Estimates for ideal, clean interfaces

When hexagonal yttrium disilicide (10-10)/cubic aluminum arsenide (100) is calculated with surrogate r²SCAN+rVV10 (remark: this method failed a lab check: work of separation), the work of separation is 2.2 J/m².